# ML estimates (not first-principles results)

formula  symmetry  theory  estimated E_g [eV]
ordered RbLi₄Sr₁.₅Ca₁.₅F₁₂  Pmmm  ML-HSE  5.75
Ba₂Sr₃Ca₆Bi₇  P1̄  ML-HSE  0.41
K₂Tl₂PtO₆  I4/mmm  ML-HSE  1.86
BaN2Xe5F22  Cmcm  ML-HSE  4.55
Ba₂CaCr₂O₆  I4/mmm  ML-DD-r2SCANH with spin-orbit coupling  2.74
Na₂Si₄O₉  P6̄2m  ML-HSE  6.27
Fr₂IrCl₅  C2  ML-HSE  3.25
N2H5O3Bi  P21/c  ML-HSE  4.08
Ga₅S₇  R3̄  ML-HSE  0.94
KCu(CO₃)₂  R3̄  ML-HSE  2.29
In₃Ge₅B₂S₅  C2/m  ML-HSE  0.32
Na3Li2Pa2Hg3Br12F9  P1  ML-HSE  3.19